Values estimated by a neural network for real and hypothetical materials (not first-principles results).

| compound | space group | theory | imaginary part of the dielectric constant due to interband transitions at 1 eV |
|---|---|---|---|
| TaPd3Rh2 | Cmmm, orthorhombic | ML-r2SCAN | 49.0 |
| Pt6PdIr | I4/mmm, tetragonal | ML-r2SCAN | 61 |
| Gd2Ni7 | R-3m, rhombohedral | ML-r2SCAN | 47.6 |
| Sr2PdZn3 | Fmmm, orthorhombic | ML-r2SCAN | 20.0 |
| Mo2NiGa5 | Cmmm, orthorhombic | ML-r2SCAN | 15.1 |
| Ba2LaGa2Bi4 | C2/m, monoclinic | ML-r2SCAN+rVV10 | 12.9 |
| HfPd6Au5 | Cmmm, orthorhombic | ML-r2SCAN | 29.6 |
| CaHfCuSe4 | P63/mmc, hexagonal | ML-r2SCAN+rVV10 | 4.23 |
| YMn2SiN | P-6, hexagonal | ML-r2SCAN | 24.8 |
| LaZrNi2 | P4/mmm | ML-r2SCAN | 28.4 |
| Sn2Au2SeS | P-62m | ML-r2SCAN | 19.6 |
| Sr8NiRu6Au10 | P21, monoclinic | ML-r2SCAN | 29.8 |
| La3Y4S8 | C2/m | ML-r2SCAN | 4.16 |
| Sr2BBiN | P4/mmm, tetragonal | ML-r2SCAN+rVV10 | 3.12 |
| ScPdO4 | Cmmm | ML-r2SCAN+U | 3.25 |
| La3Pd2Au3 | Pmna, orthorhombic | ML-r2SCAN | 32.9 |
| Ca3Si12MoIr18Ru5 | Cm, monoclinic | ML-r2SCAN | 32.2 |
| Co2NiPd | P4/nmm, tetragonal | ML-r2SCAN | 46.1 |
| UNi | Pnma, orthorhombic | ML-r2SCAN | 59 |
| Mg4Pd2Nb5 | P2/m, monoclinic | ML-r2SCAN | 51.8 |
| AsW4Au2N | R3m, rhombohedral | ML-r2SCAN | 36.0 |
| BeSn2N2 | Pmc21, orthorhombic | ML-r2SCAN+rVV10 | 8.1 |
| Mg8PtCa2 | C2/m, monoclinic | ML-r2SCAN | 37.8 |
| PdNiZn | Cm | ML-r2SCAN | 35.9 |